| Compound | Theory | Remark | Electron barrier from the first layer into the second [eV] |
|---|---|---|---|
| interface of InGaP (93.75% In) with AlAsP (50% P) on a (001) InP substrate | ML-HSE06 + spin-orbit coupling | this method failed a lab check | 0.1 |